We used a machine-learned model to estimate what the named method would give for every value below; these are not calculations or measurements. Some random noise has been added.

The predicted energy of segregation (dopant at the optimal interface site minus dopant in the semiconductor) for a single Cl interstitial located at the Ge (110)/GdSi (FeB type) boundary (remark: an idealized interface), using estimated r²SCAN, is about -5.47 eV.
As for an interface holding 13.3 S atoms per square nanometre between Nb (110) and YF3 (010) (β-YF3 type) (remark: not checked against measurements), the relaxed work of adhesion with estimated r²SCAN comes out at 0.0 J m⁻².
In this work, the dopant segregation energy for an interstitial Ru atom at the interface of Sn on Ge (111) (remark: an idealized interface) at the estimated r²SCAN level is about -1.3 eV.
Within the estimated r²SCAN approximation, the work of separation after relaxation for the Tl (0001)/B-terminated TaB2 (0001) (aluminium diboride type) interface after the addition of 1.29 ML of H (remark: not checked against measurements) takes the value 0.1 J m⁻².
At the estimated r2SCAN+rVV10 level, the work of separation (relaxed, with the impurity staying on whichever surface gives the lower energy) for Al (111) on HfC (110) (rock salt type) with an amount of Zr equivalent to 2/3 ML trapped beneath the film (remark: this method has passed no lab check, and failed one on pairs that react) is 3.4 J m⁻².
Estimated HSE06 E$_b$ (energy cost of separating the pair) for neutral defects for the vacancy–gold complex (V$_{Hf}$–Au$_{Hf}$) in HfO$_2$ (Pca2$_1$): 1.10 eV.
Estimated pair binding energy for neutral pair from neutral constituents (energy released on pairing) for a vacancy of S next to Fe on Mo's site in 2H-MoS2 (P63/mmc) (estimated HSE06): 2.0 eV.
The entry for interstitial Cu next to interstitial H in diamond cubic Si (Fd-3m) records the estimated HSE06 E_bind (positive if bound) for neutral pair from neutral constituents as about 1.0 eV.
Estimated r²SCAN interface segregation energy (referenced to the dopant inside the semiconductor, negative if the best interface site attracts it) for the RhGa/Si (001) heterointerface hosting a substitutional P atom (remark: an idealized interface): -1.01 eV.
With exchange and correlation described by estimated HSE06, the complex binding energy for neutral defects (positive means attraction) for the (Al_Sc–Sb_O) defect complex in cubic Sc₂O₃ (Ia-3) is 0.9 eV.
For the Rh (111)/CoSi (001) (FeSi type) junction incorporating Cr at a coverage of 0.47 ML (remark: this method has passed no lab check, and failed one on pairs that react), we find the estimated r2SCAN+rVV10 film-substrate work of separation (including relaxation, with the impurity remaining on the surface where it is more stable) to be 4.7 J m⁻².
Within estimated r²SCAN, the work of separation (relaxed separated slabs minus the joined interface, per unit area, with the impurity on its preferred side) for Au (111) in contact with IrO2 (110) (rutile type) across an interface containing Cl at a dose of 6.7e14 cm^-2 (remark: not checked against measurements) comes to 0.64 J m⁻².
In estimated r²SCAN, the segregation energy (energy change on moving the dopant from inside the semiconductor to its most stable interface site) associated with a single Zn atom replacing Si at the plane of contact between IrGe and Si (111) (remark: an idealized interface) is about -1.47 eV.
Entry for a single Cr interstitial at the interface that Si (001) forms with LaGe (remark: an idealized interface): estimated r²SCAN dopant segregation energy (positive if the dopant prefers the semiconductor interior to every interface site) = -1.7 eV.
Using estimated HSE06, we find that the association energy (neutral defects, positive means attraction) for the F-Ge pair (FO–GeLa) in rhombohedral lanthanum aluminum oxide (R-3c) is 1.6 eV.
Estimated r²SCAN | the Sn-on-Si substitution at the boundary between Si (001) and a film of Zr6FeAl2 (relaxed from COD 8104156) (remark: an idealized interface) | segregation energy (negative when the best interface site is more stable than a site inside the semiconductor) | -0.23 eV
This section concerns Sn occupying one Si site where TiAl meets SiGe (110) (remark: an idealized interface), whose dopant segregation energy (best interface site relative to the semiconductor interior, negative if the interface is preferred) in estimated r²SCAN is -0.2 eV.
